Estimated by a model fitted to DFT

SiC (F-43m), Sr(C) diffusing via V(C) in charge state +2, 3C; ML-r2SCAN; kinetic barrier to long-range diffusion 4.95 eV
beta-Si3N4 (P63/m), C substituting for Si beside Ag replacing a Si atom; surrogate HSE06; binding energy when E_F lies at the conduction band's bottom -1.82 eV
ZrO2 (P42/nmc), Ge hopping via vacancies, tetragonal, on Zr's site, paired with a vacancy of Zr, charge -4; surrogate r2SCAN; rate-limiting migration barrier 2.83 eV
InGaZnO4 (P2/m), single Lu atom replacing In and F at an interstitial site side by side, an ordered alloy; surrogate HSE06; binding energy (attraction positive) for Lu_In(0) + F_i(+1) → Lu_In–F_i(+1) 0.46 eV
polar orthorhombic HfO2, Fe on Hf's site next to interstitial C; surrogate HSE06 (remark: shallow levels aren't counted); transition level below conduction band (+2/-1) 2.42 eV
GaP (F-43m), Mn migration by the vacancy mechanism, zinc-blende, on Ga's site, paired with a vacancy of Ga, charge +1; ML-estimated HSE06; migration enthalpy 2.29 eV
zinc-blende AlAs, +4 state of interstitial Sn atoms; ML-HSE06; rate-limiting migration barrier 2.34 eV
bixbyite Y2O3, +2 state of Nb(i); ML-predicted r2SCAN; migration barrier 2.2 eV